{"compound": "GaCoBa2C", "space_group": "P4/mmm", "method": "ML-DFT-r2SCAN", "hyperbolic bandwidth [eV]": 0.000}
{"compound": "Pd2BaNb", "space_group": "P4/mmm", "method": "ML-DFT-r2SCAN", "hyperbolic bandwidth [eV]": 0.000}
{"compound": "Sr3Al2Zn3Ag6Ir", "space_group": "P-6", "method": "ML-DFT-r2SCAN", "hyperbolic bandwidth [eV]": 0.000}
{"compound": "W2AlSi", "space_group": "P4mm", "method": "ML-DFT-r2SCAN", "hyperbolic bandwidth [eV]": 0.028}
{"compound": "Ni5Mo", "space_group": "P321", "method": "ML-DFT-r2SCAN", "hyperbolic bandwidth [eV]": 0.000}
{"compound": "Sn3Pt12Te", "space_group": "P4/mmm", "method": "ML-DFT-r2SCAN", "hyperbolic bandwidth [eV]": 0.000}
{"compound": "Ag5Ga4", "space_group": "Immm", "method": "ML-DFT-r2SCAN", "hyperbolic bandwidth [eV]": 0.000}
{"compound": "Ni4CaP3", "space_group": "P4/mmm", "method": "ML-DFT-r2SCAN", "hyperbolic bandwidth [eV]": 0.000}
{"compound": "Ga5Pd5Y2", "space_group": "Pmmm", "method": "ML-DFT-r2SCAN", "hyperbolic bandwidth [eV]": 0.000}
{"compound": "In2Pd2La", "space_group": "P4/nmm", "method": "ML-DFT-r2SCAN", "hyperbolic bandwidth [eV]": 0.000}
{"compound": "Ag5Mg4Sn", "space_group": "I4/m", "method": "ML-DFT-r2SCAN", "hyperbolic bandwidth [eV]": 0.000}
{"compound": "SrCa3Pd8Au8", "space_group": "P2/m", "method": "ML-DFT-r2SCAN", "hyperbolic bandwidth [eV]": 0.000}
{"compound": "Sn3Pd4CaSc2", "space_group": "P-4m2", "method": "ML-DFT-r2SCAN", "hyperbolic bandwidth [eV]": 0.000}
{"compound": "Hf5C4Bi3", "space_group": "C2/m", "method": "ML-DFT-r2SCAN", "hyperbolic bandwidth [eV]": 0.119}
{"compound": "Co12Mn4Ca3Ge8", "space_group": "Amm2", "method": "ML-DFT-r2SCAN", "hyperbolic bandwidth [eV]": 0.000}
{"compound": "Co4MnCa5", "space_group": "C2", "method": "ML-DFT-r2SCAN", "hyperbolic bandwidth [eV]": 0.000}